We used a machine-learned model to estimate what the named method would give for every value below; these are not calculations or measurements. Some random noise has been added.

Note that the estimated HSE06 pairing energy (isolated neutral defects minus neutral pair, positive if bound) for an interstitial Nb atom as a nearest neighbour of the Au-on-Ge substitution in SiGe (F-43m) is 1.95 eV.
The predicted defect-defect binding energy for an interstitial Nb atom adjacent to one W atom in an interstitial position in germanium (remark: all defects neutral), using estimated HSE06, is about 1.59 eV.
The estimated HSE06 number for the neutral-pair binding energy (positive when the pair is more stable than its separate neutral parts) of the nearest-neighbour configuration of one Cd atom in place of a host Si atom and substitutional As in silicon is 1.7 eV.
For the total binding energy (energy released on assembling the neutral cluster from isolated neutral defects) for the dopant-decorated vacancy ZnBeV in Si (Fd-3m), the estimated HSE06 value is 3.42 eV.
The estimated HSE06 number for the interstitial trapping energy of the complex formed when a single Ti interstitial joins the dopant-decorated vacancy N2V in Ge (Fd-3m) (remark: all defects neutral) is 4.5 eV.
In this work, the neutral complex binding energy for silicon containing Ag occupying one Si site and Li substituting for Si as nearest neighbours at the estimated HSE06 level is about 2.05 eV.
If you need the defect-pair binding energy (all species neutral, positive for attraction) for In occupying one Si site and one Cr atom in an interstitial position on neighbouring sites in SiGe, ordered as zinc blende (the real alloy is random), estimated HSE06 gives 1.0 eV.
Turning to Be on the Si sublattice as a nearest neighbour of one Ti atom in an interstitial position in silicon, the estimated HSE06 association energy (energy released on pairing, with all species neutral) amounts to 2.5 eV.
